Predictions of a model fitted to DFT for materials that may not exist (not calculations)

With ML-r2SCAN, we obtain for AlGeIr4Pt2 in Pc an energy of the lowest plasmon mode of 22.3 eV. Calculations on CrFe3Be4 in R3 with ML-r2SCAN yield a magnetization M of 0.658 μB/atom.